Predictions of a model fitted to DFT for materials that may not exist.

crystal; space group; theory; transverse sound speed [km/s]
Ta-Ir-Co compound Ta2Ir3Co; R-3m; ML-r2SCAN; 2.68
ZrPdCoSi2 (zirconium palladium cobalt silicide); I-4m2; ML-r2SCAN; 3.51